| Formula | Symmetry | Case | Theory | Defect formation energy [eV] |
|---|---|---|---|---|
| B5O3N3 | Ama2 | neutral O vacancy, O-rich | ML-r²SCAN | 6.54 |
| Ba2 Hf1 O6 Sn1 | #225 | neutral Sn monovacancy, at the Sn-rich extreme | ML-r²SCAN | 11.28 |
| Ge2 S3 Tl1 | #71 | neutral S monovacancy, at the S-rich extreme | ML-r²SCAN+rVV10 | 1.20 |
| Hf1 Nb2 O5 | #119 | neutral O monovacancy, at the O-rich extreme | ML-r²SCAN | 5.77 |
| Ba2SrC6O6N6 | C2 | neutral O vacancy, O-rich | ML-r²SCAN | 4.53 |
| Ag2 Al8 Ir3 Li3 Ti4 | #1 | neutral Li monovacancy, at the Li-rich extreme | ML-r²SCAN | 0.99 |
| CuNd3Se4 | Pm-3m | neutral Se vacancy, Se-rich | ML-r²SCAN+rVV10 | 4.23 |
| Ba2 O6 Pb1 U1 | #148 | neutral O monovacancy, at the O-rich extreme | ML-HSE06 | 4.48 |
| Al6 Ba9 O24 Sc2 Y1 | #9 | neutral O monovacancy, at the O-rich extreme | ML-r²SCAN | -0.03 |
| Bi1 Ge1 Te2 | #156 | neutral Te monovacancy, at the Te-rich extreme | ML-r²SCAN+rVV10 | 0.90 |
| MnP2O6 (manganese(II) metaphosphate) | #150 | neutral O monovacancy, at the O-rich extreme | ML-r²SCAN+U | 4.20 |
| Er1 Pd2 Si1 | #62 | neutral Si monovacancy, at the Si-rich extreme | ML-r²SCAN | 2.37 |
| Fe3CoRh12 | P4/mmm | neutral Rh vacancy, Rh-rich | ML-PBEsol | 1.90 |
| Mg3SeO6 | R-3 | neutral O vacancy, O-rich | ML-r²SCAN+rVV10 | 3.29 |
| Li3 Mg2 O6 Ta1 | #70 | neutral O monovacancy, at the O-rich extreme | ML-r²SCAN | 7.13 |
| NaNbO3 (sodium niobate) | #167 | neutral O monovacancy, at the O-rich extreme | ML-r²SCAN | 5.50 |